Surrogate-model predictions

compound  theory  remark  work of separation (WoS) [J m⁻²]
P63/mmc Ta2AlC(0001) on P6/mmm YSi2(11-20)  ML-estimated r2SCAN+rVV10  -  3.49
Cmcm Pd3S(001)/P42/nmc HgI2(001)  ML-estimated r2SCAN+rVV10  this method failed a lab check: work of separation  1.23
Fm-3m Cu(100)/Fm-3m ScB12(111)  ML-estimated r2SCAN+rVV10  -  4.16
Cmce LaOS(201)/R-3m Tl2O(0001)  ML-estimated r2SCAN+rVV10  -  0.42